Estimated by a model fitted to DFT

- TbZn (100) [Pm-3m] grown on MgB9N (10-11) [R-3m]: surrogate r2SCAN+rVV10 (remark: this method failed a lab check: work of separation) work per unit area to separate the interface into two free surfaces 3.5 J/m^2
- AgBr (100) [Fm-3m] grown on Na3P (0001) [P6_3/mmc]: surrogate r2SCAN+rVV10 work per unit area to separate the interface into two free surfaces 1.14 J/m^2
- P63/mmc Ti(10-10) on R-3m RbHoS2(10-14): surrogate r2SCAN+rVV10 (remark: this method failed a lab check: work of separation) work per unit area to separate the interface into two free surfaces 1.69 J/m^2
- P42/m La2Pd2O5(110) on C2/m ZnV2O6(10-1): surrogate r2SCAN+rVV10 work per unit area to separate the interface into two free surfaces 1.12 J/m^2
- Pm-3m HfRu(110) on Pnma Ni2Si(101): surrogate r2SCAN+rVV10 work per unit area to separate the interface into two free surfaces 4.2 J/m^2
- P63/mmc ZrNi3(10-11) on Fm-3m Rh(100): surrogate r2SCAN+rVV10 work per unit area to separate the interface into two free surfaces 5.26 J/m^2
- CoSn2 (100) [I4/mcm] grown on Pd (111) [Fm-3m]: surrogate r2SCAN+rVV10 work per unit area to separate the interface into two free surfaces 2.9 J/m^2
- Ti3Ge (110) [I-4] grown on NdMg2 (110) [Fd-3m]: surrogate r2SCAN+rVV10 work per unit area to separate the interface into two free surfaces 2.25 J/m^2
- P42/mnm TaO2(100) on P-6m2 MoP(0001): surrogate r2SCAN+rVV10 work per unit area to separate the interface into two free surfaces 3.18 J/m^2
- Ir (100) [Fm-3m] grown on SrNiF6 (10-10) [R-3m]: surrogate r2SCAN+rVV10 (remark: this method failed a lab check: work of separation) work per unit area to separate the interface into two free surfaces 1.43 J/m^2
- Pd3Sn (110) [Pm-3m] grown on Ca3VN3 (001) [Cmcm]: surrogate r2SCAN+rVV10 (remark: this method failed a lab check: work of separation) work per unit area to separate the interface into two free surfaces 2.24 J/m^2
- Hf (0001) [P6_3/mmc] grown on SrZn2As2 (10-11) [P-3m1]: surrogate r2SCAN+rVV10 (remark: this method failed a lab check: work of separation) work per unit area to separate the interface into two free surfaces 1.85 J/m^2
- P6/mmm LaCu2(10-10) on P42/mnm TaO2(101): surrogate r2SCAN+rVV10 work per unit area to separate the interface into two free surfaces 2.09 J/m^2
- NbSi2 (0001) [P6_222] grown on HfTe5 (010) [Cmcm]: surrogate r2SCAN+rVV10 work per unit area to separate the interface into two free surfaces 0.96 J/m^2
- ZrRu (110) [Pm-3m] grown on SmSI (0001) [R-3m]: surrogate r2SCAN+rVV10 (remark: this method failed a lab check: work of separation) work per unit area to separate the interface into two free surfaces 0.96 J/m^2
- IrO2 (100) [P4_2/mnm] grown on NbAu2 (10-11) [P6/mmm]: surrogate r2SCAN+rVV10 work per unit area to separate the interface into two free surfaces 3.41 J/m^2
- Ac (111) [Fm-3m] grown on Pd4S (110) [P-42_1c]: surrogate r2SCAN+rVV10 work per unit area to separate the interface into two free surfaces 3.81 J/m^2
- TiAl (101) on a WSi2 (101) (molybdenum disilicide structure) substrate: surrogate r2SCAN+rVV10 (remark: this method has passed no lab check, and failed one on pairs that react) reversible work per unit area to separate the interface into two free surfaces 3.45 J/m^2
- InGaAs2 (100) [P-4m2] [zincblende (110)] grown on ZnCr2O4 (110) [Fd-3m]: surrogate r2SCAN+rVV10 work per unit area to separate the interface into two free surfaces 1.36 J/m^2
- IrO2 (100) [P4_2/mnm] grown on LaGa2 (0001) [P6/mmm]: surrogate r2SCAN+rVV10 work per unit area to separate the interface into two free surfaces 4.93 J/m^2
- Ti3InN (111) [Pm-3m] grown on La2O2Se (0001) [P-3m1]: surrogate r2SCAN+rVV10 (remark: this method failed a lab check: work of separation) work per unit area to separate the interface into two free surfaces 1.72 J/m^2
- TmAu (100) [Pm-3m] grown on Sr2NI (0001) [R-3m]: surrogate r2SCAN+rVV10 (remark: this method failed a lab check: work of separation) work per unit area to separate the interface into two free surfaces 0.73 J/m^2
- P6/mmm HfB2(10-11) on Pm-3m TiRu(111): surrogate r2SCAN+rVV10 work per unit area to separate the interface into two free surfaces 4.15 J/m^2
- YPt3 (111) [Pm-3m] grown on AlAs (110) [F-43m]: surrogate r2SCAN+rVV10 (remark: this method failed a lab check: work of separation) work per unit area to separate the interface into two free surfaces 2.05 J/m^2
- TiAl3 (101) [I4/mmm] grown on TaTe2 (20-1) [C2/m]: surrogate r2SCAN+rVV10 work per unit area to separate the interface into two free surfaces 1.25 J/m^2
- CrB (010) [Cmcm] grown on BP (110) [F-43m]: surrogate r2SCAN+rVV10 (remark: this method failed a lab check: work of separation) work per unit area to separate the interface into two free surfaces 3.19 J/m^2
- Pm-3m ThRh3(100) on R-3m Ba2NF(01-12): surrogate r2SCAN+rVV10 (remark: this method failed a lab check: work of separation) work per unit area to separate the interface into two free surfaces 0.87 J/m^2
- Cu (110) [Fm-3m] grown on AlGaAs2 (100) [P-4m2] [zincblende (110)]: surrogate r2SCAN+rVV10 (remark: this method failed a lab check: work of separation) work per unit area to separate the interface into two free surfaces 1.74 J/m^2
- Im-3m Nb(110) on Fd-3m YRh2(110): surrogate r2SCAN+rVV10 work per unit area to separate the interface into two free surfaces 4.32 J/m^2
- R-3m Cs2O(0001) on I4/mcm KN3(100): surrogate r2SCAN+rVV10 work per unit area to separate the interface into two free surfaces 0.24 J/m^2
- Au (110) [Fm-3m] grown on CuBS2 (101) [I-42d]: surrogate r2SCAN+rVV10 (remark: this method failed a lab check: work of separation) work per unit area to separate the interface into two free surfaces 1.52 J/m^2
- YSi2 (001) [I4_1/amd] grown on ThRh3 (110) [Pm-3m]: surrogate r2SCAN+rVV10 work per unit area to separate the interface into two free surfaces 4.8 J/m^2